Rough figures, taken from calculations and perturbed at random.

Entry for the (Zn_Ga–Si_Ga) defect complex in wurtzite GaN (P63mc): approximate r2SCAN binding energy (positive if they attract) (Si_Ga(+1) + Zn_Ga(-1) → Si_Ga–Zn_Ga(0)) = 0.7 eV.
The predicted binding energy (positive if they attract) (Sc_Hf(-1) + v_O(-2) → Sc_Hf–v_O(-3)) for the (Vac_O–Sc_Hf) defect complex in ordered Hf0.5Zr0.5O2 (Pc, atomically ordered alloy), using approximate r2SCAN, is about -0.33 eV.
For a system consisting of Ga on Al's site next to Si on Al's site in theta-Al2O3 (C2/m), the approximate HSE06 binding energy (positive if they attract) (Fermi level at the valence band's top) is about -0.34 eV.
The approximate r2SCAN functional places the binding energy (positive if they attract) (v_O(0) + v_O(+2) → v_O–v_O(+2)) for a vacancy of O next to a vacancy of O in Si2N2O (Cmc21) at about 0.0 eV.
Note on the (H_i–C_O) defect complex in α-quartz SiO2 (P3221): binding energy (positive if they attract) (C_O(0) + H_i(-1) → C_O–H_i(-1)) with approximate PBE0 is 4.73 eV.
Going by approximate r2SCAN, the binding energy (positive if they attract) (Cd_Ga(-1) + P_N(0) → Cd_Ga–P_N(-1)) for the (P_N–Cd_Ga) defect complex in α-GaN (remark: Cd_Ga–P_N can rearrange into a lower defect) should be about -0.35 eV.
With the approximate HSE06 functional, the binding energy (positive if they attract) (Fermi level at mid-gap) for the (Vac_O–Vac_Ge) defect complex in alpha-quartz GeO2 (remark: the host may rearrange around v_Ge–v_O(0); v_Ge–v_O(0) may not be converged; v_Ge–v_O can rearrange into a lower defect; v_Ge can rearrange into a lower defect) works out to 3.7 eV.
Going by approximate HSE06, the binding energy (positive if they attract) (Si_Ge(0) + F_i(+1) → Si_Ge–F_i(+1)) for the (F_i–Si_Ge) defect complex in alpha-Ge should be about 0.54 eV.
